Estimated by a model fitted to DFT

{"compound": "C2/c Nb2O5(100) with a Fm-3m Xe(111) overlayer", "method": "surrogate r2SCAN+rVV10", "ideal work of separation (W_sep) [J m-2]": 0.2}
{"compound": "R-3m CdCl2(0001) with a F-43m CdTe(100) overlayer", "method": "surrogate r2SCAN+rVV10", "ideal work of separation (W_sep) [J m-2]": 0.2}
{"compound": "Fd-3m ZnRh2O4(100) with a P4/nmm CaHBr(001) overlayer", "method": "surrogate r2SCAN+rVV10", "ideal work of separation (W_sep) [J m-2]": 0.5}
{"compound": "Cmcm DyCl3(001) with a P63/mmc SrCuAs(0001) overlayer", "method": "surrogate r2SCAN+rVV10", "ideal work of separation (W_sep) [J m-2]": 0.7}
{"compound": "P4/mmm BaNb4O6(001) with a Fm-3m Ac(111) overlayer", "method": "surrogate r2SCAN+rVV10", "ideal work of separation (W_sep) [J m-2]": 2}
{"compound": "P4/nmm ZrS(001) on Cmcm Sr3Sn2O7(100)", "method": "surrogate r2SCAN+rVV10", "remark": "this method failed a lab check: work of separation", "ideal work of separation (W_sep) [J m-2]": 0.6}
{"compound": "P-3m1 La2O3(0001) with a Pm-3m CsAu(110) overlayer", "method": "surrogate r2SCAN+rVV10", "ideal work of separation (W_sep) [J m-2]": 0.5}
{"compound": "P-421c Pd4S(001) on I4/mcm Ni2B(110)", "method": "surrogate r2SCAN+rVV10", "ideal work of separation (W_sep) [J m-2]": 4.3}